Rough figures, taken from calculations and perturbed at random

With approximate HSE06, we obtain for the Ga-Si pair (GaAl–SiAl) in alpha-aluminum(III) oxide (remark: some electrons of Ga_Al–Si_Al(-3) may be the host's own; some electrons of Ga_Al(-2) may be the host's own) a complex binding energy (Ga(Al)^{2-} + Si(Al)^{-} -> (Ga(Al)–Si(Al))^{3-}, > 0 is attractive) of 0.32 eV.

With approximate HSE06, we obtain for the Si-Y pair (SiHf–YHf) in baddeleyite-type hafnium(IV) oxide a complex binding energy (Si(Hf)^{0} + Y(Hf)^{-} -> (Si(Hf)–Y(Hf))^{-}, > 0 is attractive) of 0.1 eV.

Calculations on the Si-Sn pair (SiGa–SnGa) in monoclinic gallium sesquioxide with approximate HSE06 yield a complex binding energy (neutral pair from neutral constituents, > 0 is attractive) of -0.34 eV.

With approximate HSE06, we obtain for Cl on O's site next to Hf on Zr's site in monoclinic ZrO2 (space group P21/c) a complex binding energy (neutral pair from neutral constituents, > 0 is attractive) of 0.53 eV.

Calculations on the Be-Sc pair (BeSi–ScSi) in 4H-carborundum with approximate HSE06 (remark: Be_Si–Sc_Si(+1) can rearrange into a lower defect; Be_Si–Sc_Si can rearrange into a lower defect) yield a complex binding energy (Be(Si)^{0} + Sc(Si)^{0} + h⁺ -> (Be(Si)–Sc(Si))^{+}, > 0 is attractive) of 1.09 eV.

With approximate HSE06, we obtain for the Cu-H pair (Cu(Ga)–H(i)) in zinc-blende gallium monoarsenide a complex binding energy (Cu(Ga)^{2-} + H(i)^{+} -> (Cu(Ga)–H(i))^{-}, > 0 is attractive) of 1.24 eV.

Calculations on Ge on C's site next to N on C's site in C (space group Fd-3m) with approximate HSE06 yield a complex binding energy (Ge(C)^{0} + N(C)^{+} -> (Ge(C)–N(C))^{+}, > 0 is attractive) of 1.37 eV.

Calculations on the Al-Li pair (Al(Ge)–Li(i)) in diamond-cubic germanium with approximate HSE06 yield a complex binding energy (neutral pair from neutral constituents, > 0 is attractive) of 0.9 eV.